Estimates for ideal, clean interfaces

{"formula": "Cr3C(011)/LiO(11-20) interface", "xc": "ML-r²SCAN+rVV10", "remark": "this method failed a lab check: work of separation", "interfacial work of separation [J m⁻²]": 5.91}
{"formula": "Ti(0001)/Ir3Si4(100) interface", "xc": "ML-r²SCAN+rVV10", "interfacial work of separation [J m⁻²]": 4.45}
{"formula": "Nb2C(100)/NaYS2(10-14) interface", "xc": "ML-r²SCAN+rVV10", "remark": "this method failed a lab check: work of separation", "interfacial work of separation [J m⁻²]": 1.31}
{"formula": "Hf2Te(001)/HfSe2(0001) interface", "xc": "ML-r²SCAN+rVV10", "remark": "this method failed a lab check: work of separation", "interfacial work of separation [J m⁻²]": 0.63}